compound & space group & case & method & remark & result \\
\hline
orthorhombic intermetallic YSn5Au7 & #44 & - & ML-r2SCAN & - & ħω_p 3.99 eV \\
cubic hafnium zinc oxide (Hf6Zn6O) & #227 & (310) facet & ML-r2SCAN & - & work function φ 3.80 eV \\
crystalline Mo3Rh on top of ZrO2 & - & - & ML-r2SCAN & a learned potential made the glass; this method failed a lab check & effective work function (EWF) 4.07 eV \\
monoclinic calcium palladium germanide (Ca2PdGe) & #11 & - & ML-HSE06 & - & estimated E_gap 0.00 eV \\
Re on a Ge(111) substrate & - & - & ML-r2SCAN & - & γ_int 1.38 J m-2 \\
NiSi2(110) contact to BiOI monolayer & - & - & ML-r2SCAN+rVV10 & - & unrelaxed work of separation W_sep 0.29 J m-2 \\
orthorhombic distrontium silicide & #62 & substitutional chromium on the silicon site (Cr_Si) & ML-r2SCAN with HSE06 band edges & further charges may be stable & acceptor ionization energy (-/0) 0.66 eV \\
tetragonal intermetallic HfCoGa5 & #123 & - & ML-r2SCAN & - & resistivity ρ at 300 K 16.2 micro-ohm cm \\
trigonal nickel indium tin phosphide (Ni3InSn4P) & #164 & - & ML-r2SCAN & - & enthalpy of formation -0.16 eV per atom \\
TaCo6Zn5 & Cmmm & (010) surface & ML-r2SCAN & - & surface formation energy 1.77 J m-2 \\
monolayer ZrSe2 on HfSiS & - & - & ML-r2SCAN+rVV10 with HSE06 band edges & this method failed a lab check & ΦBn 0.24 eV \\
glassy Se0.46Y0.33Sb0.21 & - & - & ML-r2SCAN & a learned potential made the glass & static dielectric constant ε0 23.9 \\